Estimated by a model fitted to DFT

ZnO in P63mc, carbon migration by the vacancy mechanism, wurtzite, on Zn's site, paired with a vacancy of Zn, charge -2 by ML-r2SCAN => activation energy for migration 2.18 eV
CaF2 in Fm-3m, Pt_i with charge 0, fluorite-type by estimated r2SCAN => hopping barrier for long-range diffusion 1.28 eV
rutile GeO2, La interstitial with charge +3 by surrogate r2SCAN => migration barrier 1.83 eV
GaN, -1 state of B on interstitial sites, wurtzite by estimated HSE06 => migration barrier 1.83 eV
MoS2 in P63/mmc, P migration by the interstitial mechanism, bulk 2H, charge +5 by ML-predicted r2SCAN => migration barrier 1.77 eV
Y3Al5O12 in Ia-3d, Cr on interstitial sites [+3], garnet by surrogate HSE06 => migration enthalpy 1.24 eV
BeO in P63mc, Ge migration by the interstitial mechanism, wurtzite, charge +2 by estimated r2SCAN => long-range migration barrier 1.3 eV
SiC in P63mc, H hopping via vacancies, 4H, on C's site, paired with a vacancy of C, charge -2 by ML-estimated r2SCAN => migration barrier 3.16 eV
ZrSiO4, S_O bound to a nearest-neighbour O vacancy, q = +2, zircon-type by ML-predicted HSE06 => migration barrier 2.38 eV
ZrO2, substitutional Ca on the Zr sublattice diffusing with a Zr vacancy in charge state -6, monoclinic by estimated r2SCAN => diffusion barrier 2.45 eV
bixbyite yttrium(III) oxide, vanadium hopping between interstitial positions, +3 charge state by estimated DFT-r2SCAN => migration barrier 2 eV
HfO2, C on the O site paired with a O vacancy in charge state +2, monoclinic by ML-predicted r2SCAN => migration enthalpy 2.41 eV
diamond, Sr_C with a neighbouring V_C with charge +2 by surrogate r2SCAN => hopping barrier for long-range diffusion 8.4 eV
GaP in F-43m, diffusing S interstitials in charge state +2, zinc-blende by ML-estimated r2SCAN => energy barrier for diffusion (excluding formation) 1.37 eV
CoSi2, Zn(Si) diffusing via V(Si), fluorite-type by ML-predicted r2SCAN => migration barrier 1.79 eV
GaAs, C on interstitial sites, q = -1, zinc-blende by ML-r2SCAN => energy barrier for diffusion (excluding formation) 0.91 eV
HfSiO4 in I41/amd, interstitial Ta atom carrying total charge +1, zircon-type by surrogate r2SCAN => migration barrier 0.5 eV
germanium, Mn(i) carrying total charge 0 by ML-estimated r2SCAN => diffusion barrier 0.33 eV
Al2O3 in C2/m, interstitial Ta atoms carrying total charge +5, θ-phase by ML-estimated HSE06 => long-range migration barrier 2.32 eV
Sc2O3 in Ia-3, Sn_i(+4), bixbyite by surrogate HSE06 => diffusion barrier 2.14 eV
rutile SnO2, interstitial Ba in charge state +2 by estimated r2SCAN => migration energy 1.38 eV
LaAlO3 in R-3c, Mn(i) in charge state +2, rhombohedral by estimated r2SCAN => migration enthalpy 1.8 eV
GaSb, Si interstitial in the 0 charge state, zinc-blende by ML-HSE06 => migration barrier 0.6 eV
Mo in Im-3m, S_Mo bound to a nearest-neighbour Mo vacancy, bcc by surrogate r2SCAN => diffusion barrier 1.41 eV